# Estimates from a network trained on simulations (not simulated directly)

Q: What does ML-r2SCAN meta-GGA give for ScGaO3 (Pm-3m)?
A: The electron effective mass m* is 0.41 m_e.

Q: What does ML-r2SCAN+rVV10 give for C5H7F2ClN2O (P-42m)?
A: The electron effective mass m* is 4.4 m_e.